Surrogate-model predictions

| crystal | space group | system | method | result |
|---|---|---|---|---|
| GaP | - | +2 state of the Ru interstitial, zinc-blende | estimated r2SCAN | migration barrier 1.38 eV |
| 3C-SiC | - | N_Si–V_Si complex [-1] | estimated HSE06 | hopping barrier for long-range diffusion 6.26 eV |
| rock-salt MgO | - | interstitial Pt atoms carrying total charge 0 | ML-predicted r2SCAN | activation energy for migration 0.87 eV |
| WSe2 | - | diffusing Ru interstitials [0], bulk 2H | ML-predicted HSE06 | rate-limiting migration barrier 1.44 eV |
| diamond | - | Nb in interstitial configuration with charge +1 | ML-predicted r2SCAN | activation energy for migration 3.43 eV |
| YF3 | Pnma | migration of interstitial zirconium, orthorhombic, charge +2 | ML-predicted HSE06 | migration barrier 1.74 eV |
| SrTiO3 | - | interstitial P in the +1 charge state, tetragonal | estimated r2SCAN | diffusion barrier 1.34 eV |
| CdTe | F-43m | N migration by the vacancy mechanism, zinc-blende, on Te's site, paired with a vacancy of Te, charge +1 | ML-predicted r2SCAN | activation energy for migration 1.53 eV |